| Compound | Symmetry | Theory | E_f [eV/atom] |
|---|---|---|---|
| Al4RuLa | Pmma | ML-r²SCAN | -0.6 |
| RbTlSnTeS2 | Pnma | ML-r²SCAN | -0.7 |
| RbIO2F2 (rubidium difluoroiodate) | Pca21 | ML-r²SCAN | -1.5 |
| Th3PuY4N6 | P4/mmm | ML-r²SCAN | -1.5 |
| Bi3Pd2Te | P-3m1 | ML-r²SCAN+rVV10 | -0.2 |
| AgBa2P | Fm-3m | ML-r²SCAN+rVV10 | -0.8 |
| Zn31CaO16S16 | C2 | ML-r²SCAN | -1.3 |
| Ru3OsIr | C2/m | ML-r²SCAN | 0.0 |
| CuPdTa2 | P4/mmm | ML-r²SCAN | -0.1 |
| Ca6N3HBr2 | P4/mbm | ML-HSE06 | -1.2 |
| Ba5Zn3 | P4/mmm | ML-r²SCAN+rVV10 | -0.1 |
| Sc2ZrHfSb2 | I-43d | ML-r²SCAN | -0.7 |
| Ta2O5 | I4/m | ML-r²SCAN | -3.1 |
| Pb8AgCs7 | Pa-3 | ML-r²SCAN+rVV10 | -0.3 |
| Zr3S4 | Cmmm | ML-r²SCAN | -1.8 |
| RbGaBP2O9H | P21/c | ML-r²SCAN | -2.3 |
| Zr5C4 | I4/m | ML-r²SCAN | -0.9 |
| BiInSe2 | P4/mmm | ML-r²SCAN | -0.4 |
| Ba2K2S3 | C2/m | ML-r²SCAN+rVV10 | -1.9 |
| PbZn6Pd7I42 | R-3 | ML-PBEsol | -0.3 |
| RbFrBrCl | R-3m | ML-r²SCAN+rVV10 | -2.1 |
| FeMgC2 | P63/mmc | ML-r²SCAN | 0.2 |
| Ni2GaZn2Mn2Ge | P4/mmm | ML-r²SCAN | -0.2 |
| Ca2Pd4Si3As | I4/mmm | ML-r²SCAN | -0.8 |